Output of a DFT surrogate (not simulated directly):

La12Gd4Mg3Te9O21 (space group Cmc21); ML-r2SCAN+U and HSE06; ionic part of the relative permittivity 13.9
LaAuOSe (space group Cmme); ML-r2SCAN; ionic part of the relative permittivity 11.5
Ba7CdFe6F34 (space group C2/m); ML-r2SCAN+U and HSE06; ionic part of the relative permittivity 8.3
ZnCN2 (space group R-3m); ML-r2SCAN; ionic part of the relative permittivity 12.8